Machine-learning estimates, not calculations

crystal, theory, remark, interface separation energy [J m-2]
γ-Ni(110)/1T-PtTe2(0001) junction, estimated r²SCAN+rVV10, -, 2.4
face-centered cubic Al(100)/tetragonal ZnCN2(100) junction, estimated r²SCAN+rVV10, this method failed a lab check: work of separation, 0.5
cubic ScSe(100)/cubic KZnF3(100) junction, estimated r²SCAN+rVV10, this method failed a lab check: work of separation, 1
Pnma Co2Si(101) on P-62m CaAgAs(10-10), estimated r²SCAN+rVV10, this method failed a lab check: work of separation, 2.9